These notes report only estimates from a machine-learned model of what the named methods would give, not calculations or measurements. Some random noise has been added.

System: substitutional Ga at the interface between Rh₂Sb and silicon(110) (remark: an idealized interface); functional: estimated DFT-r2SCAN; interface segregation energy: -0.8 eV.
Our estimated DFT-HSE06 estimate of the interstitial-to-cluster binding energy for an interstitial H atom trapped by the CV cluster in Si (silicon) (remark: all defects neutral) is 3.0 eV.
As for a single P atom replacing Si where NbCo₂Ga meets silicon(001) (remark: an idealized interface), the dopant segregation energy (best interface site relative to the semiconductor interior, negative if the interface is preferred) with estimated DFT-r2SCAN comes out at -0.8 eV.
The estimated DFT-r2SCAN functional places the interfacial work of separation (both surfaces relaxed, impurity retained by the one that binds it more strongly) for the molybdenum(110)/lanthanum oxyorthosilicate (100) (X1 oxyorthosilicate type) boundary decorated with a sheet density of 1.2e15 Al atoms per cm² (remark: not checked against measurements) at about 1.0 J m-2.
Checked the estimated DFT-r2SCAN dopant segregation energy for an extra vanadium atom between lattice sites at the interface between V₃Ge and silicon(110) (remark: an idealized interface) and got about -2.3 eV.
The segregation energy (final minus initial energy as the dopant leaves the semiconductor interior for the best interface site) that estimated DFT-r2SCAN assigns to In on the Si sublattice where a-Nb₀.₉Ti₀.₁O₂.₄₅ meets SiGe(001) (remark: an idealized interface; a learned potential made the glass) is about -0.2 eV.
Question: For Ta at an interstitial site at the buried interface of ruthenium-covered germanium(111) (remark: an idealized interface), what is the bulk-to-interface segregation energy in estimated DFT-r2SCAN? Answer: -3.89 eV.
In the estimated DFT-HSE06 description of silver in an interstitial position neighboring cobalt in an interstitial position in zincblende Si$_{0.5}$Ge$_{0.5}$ (modeled as an ordered alloy), the binding energy of the complex (neutral defects, energy released on pairing) is 0.96 eV.
Evaluating the complex binding energy (positive if bound) for neutral pair from neutral constituents for Ru on Al's site next to Sc on Al's site in theta-Al2O3 (C2/m) with estimated DFT-HSE06 gives 0.7 eV.
For reference, the estimated DFT-r2SCAN work of separation (relaxed separated slabs minus the joined interface, per unit area, with the impurity on its preferred side) for an overlayer of beryllium(0001) on Mo-ended molybdenum diboride (0001) (rhombohedral molybdenum diboride type) with Si at a coverage of 1/4 ML at the buried interface (remark: not checked against measurements) is 1.72 J m-2.
As for silver(001) on ditungsten carbide (111) (ζ-Fe2N type) with F at an areal density of 14.3 nm^-2 trapped beneath the film (remark: this method has passed no lab check, and failed one on pairs that react), the interfacial work of separation with estimated r²SCAN+rVV10 comes out at 1.4 J m-2.
Entry for B on the Si sublattice at the buried interface of a-Ga₀.₇La₀.₃O₁.₅-covered silicon(001) (remark: an idealized interface; a learned potential made the glass): estimated DFT-r2SCAN best-site segregation energy (interface minus semiconductor interior) = -0.5 eV.
